Rough figures, taken from calculations and perturbed at random

{"formula": "m-HfO₂", "case": "titanium–indium complex (TiHf–InHf)", "xc": "approximate HSE06", "(2-/3-) level relative to the valence band maximum [eV]": 5.32}
{"formula": "HfZrO₄", "sg": "#7", "case": "titanium–lanthanum complex (TiHf–LaZr), ordered alloy phase", "xc": "approximate HSE06", "acceptor ionization energy (0/1-) [eV]": 0.62}
{"formula": "alpha-Al2O3", "sg": "R-3c", "case": "Y on Al's site next to Zn on Al's site", "xc": "approximate HSE06", "(1+/0) level relative to the valence band maximum [eV]": 0.88}